# Values estimated by a neural network for known or invented materials

Zr(WO$_4$)(OH)$_2$ [Pnma, no. 62]; ML-DFT (r2SCAN); elastic constant (C13) 31 GPa
ZnNiGe$_2$O$_6$ [P$\bar{4}$m2, no. 115]; ML-DFT (r2SCAN); elastic constant (C13) 120 GPa